{"compound": "YHf6TiNb2Fe20", "space_group": "Pm", "method": "ML-r²SCAN", "universal elastic anisotropy index": 0.09}
{"compound": "Zr2Sc3Al2", "space_group": "Cmmm", "method": "ML-r²SCAN", "universal elastic anisotropy index": 1.0}